# Predictions of a model fitted to DFT for materials that may not exist

orthorhombic lithium selenate [Pbcn, #60], absolute temperature 300 K by ML-r²SCAN -> median relaxation time of heat-carrying phonons 4.4 ps